# Learned estimates of DFT results for possibly hypothetical materials (not first-principles results)

- Li2SnP2 (space group I-42d, #122): ML-r2SCAN meta-GGA 66 component of the elastic stiffness tensor in Voigt notation 32.4 GPa
- Li3Ca2NpS6 (space group C2/m, #12): ML-r²SCAN shifted to the HSE06 gap 589 nm birefringence 0.166
- Mg2SiGeAs4 (space group I-4): ML-r2SCAN meta-GGA glass limit of κ_lat 0.719 W m-1 K-1
- Na3Cr2SbO6 (space group P-3m1, #164), temp. 300 K: ML-r²SCAN+U lattice contribution to the thermal diffusivity 3.29 mm²/s
- YbAl5FeSiPd (space group P2, #3): ML-r2SCAN meta-GGA ωp,max 3.05 eV
- film of orthorhombic Rb2PtS2 (011) on cubic RbI (100): ML-r²SCAN+rVV10 potential step due to the interface dipole -0.60 eV
- Mg2HfO4 (space group C2/m), Y on Hf's site: ML-r²SCAN with HSE06 band edges (remark: further charges may be stable) trap depth Ec − Et (0/-1) 4.42 eV
- Ca2TaNi3Ge3 (space group P1): ML-r2SCAN meta-GGA cohesive energy of the solid 4.69 eV per atom
- YGaAg2 (space group Cmcm, #63): ML-r2SCAN meta-GGA B 88 GPa
- NiIrAs6 (space group C2/m, #12): ML-r2SCAN meta-GGA solar absorptance αs (opaque) 53.6 %
- film of trigonal MgI2 (0001) on cubic PtP2 (100): ML-r²SCAN+rVV10 with HSE06 band edges conduction band offset (MgI2 relative to PtP2) 1.45 eV
- MgCdBr2F2 (space group P4mm, #99): ML-r²SCAN shifted to the HSE06 gap with spin–orbit coupling nc(589 nm) 1.80